Within ML-r2SCAN+D3, non-crystalline S-Se (11 at.% Se, balance S) (remark: a learned potential made the glass) is found to have an E_form of 0.01 eV per atom.
Within ML-r2SCAN+D3, non-crystalline Se-Si-Sb (6 at.% Si and 5 at.% Sb, balance Se) (remark: a learned potential made the glass) is found to have an E_form of -0.01 eV per atom.
Within ML-r2SCAN+D3, non-crystalline S-Sb-Ge (28 at.% Sb and 16 at.% Ge, balance S) (remark: a learned potential made the glass) is found to have an E_form of -0.20 eV per atom.
amorphous Al2O3/Ta2O5-doped SiO2 (6.5 mol% Al2O3 and 2.2 mol% Ta2O5) was studied in ML-r2SCAN meta-GGA (remark: a learned potential made the glass), where its E_form equals -2.93 eV per atom.
Within ML-r2SCAN meta-GGA, non-crystalline SiTaYON (17.1 at.% Si, 11.8 at.% Ta, 6.8 at.% Y, 45 at.% O and 19.3 at.% N) (remark: a learned potential made the glass) is found to have an E_form of -2.46 eV per atom.
Within ML-r2SCAN+D3, non-crystalline Se-Te-Sb (37 at.% Te and 25 at.% Sb, balance Se) (remark: a learned potential made the glass) is found to have an E_form of -0.04 eV per atom.
Within ML-r2SCAN+D3, amorphous Sb26As16Ge6Se52 (remark: a learned potential made the glass) is found to have an E_form of -0.11 eV per atom.
non-crystalline silicon strontium oxide (Si0.92Sr0.08O1.92) was studied in ML-r2SCAN meta-GGA (remark: a learned potential made the glass), where its E_form equals -2.95 eV per atom.
non-crystalline Se-Si-Ga (29 at.% Si and 19 at.% Ga, balance Se) was studied in ML-r2SCAN+D3 (remark: a learned potential made the glass), where its E_form equals -0.35 eV per atom.
Within ML-r2SCAN meta-GGA, non-crystalline TeMgON (26.8 at.% Te, 12.6 at.% Mg, 49 at.% O and 11.5 at.% N) (remark: a learned potential made the glass) is found to have an E_form of -1.59 eV per atom.
non-crystalline silicon magnesium titanium oxide (Mg/(Si+Mg+Ti) = 0.14, Ti/(Si+Mg+Ti) = 0.11) was studied in ML-r2SCAN meta-GGA (remark: a learned potential made the glass), where its E_form equals -2.93 eV per atom.
Within ML-r2SCAN meta-GGA, amorphous Te68Y27Al5 oxynitride with 26% N (remark: a learned potential made the glass) is found to have an E_form of -1.69 eV per atom.